Surrogate-model predictions

We ran surrogate r²SCAN+rVV10 on P-31c Ti3O(10-11) on P63/mmc AlTi4N3(0001) and found that its ideal work of separation (W_sep) is 3.84 J/m2.

We ran surrogate r²SCAN+rVV10 on Fm-3m Al(110) on Pbca PdSe2(001) (remark: this method failed a lab check: work of separation) and found that its ideal work of separation (W_sep) is 0.94 J/m2.

When Rh(001) on top of PtCoO2(11−20) is calculated with surrogate r²SCAN+rVV10 (remark: this method has passed no lab check, and failed one on pairs that react), the separation work is 2.99 J/m2.

When BaGeO3(001) [P212121] covered by Ag5SbS4(110) [Cmc21] is calculated with surrogate r²SCAN+rVV10, the ideal work of separation (W_sep) is 0.37 J/m2.

We ran surrogate r²SCAN+rVV10 on NiWO4(120) [P2/c] covered by In(101) [I4/mmm] (remark: this method failed a lab check: work of separation) and found that its ideal work of separation (W_sep) is 0.67 J/m2.

We ran surrogate r²SCAN+rVV10 on Fm-3m Co2MnGe(111) on P63/mmc WSe2(0001) (remark: this method failed a lab check: work of separation) and found that its ideal work of separation (W_sep) is 1.15 J/m2.

We ran surrogate r²SCAN+rVV10 on NiAl(111) [Pm-3m] covered by Cu(110) [Fm-3m] and found that its ideal work of separation (W_sep) is 3.89 J/m2.

When Mg(10-10) [P63/mmc] covered by LaZn5(10-10) [P6/mmm] is calculated with surrogate r²SCAN+rVV10, the ideal work of separation (W_sep) is 1.95 J/m2.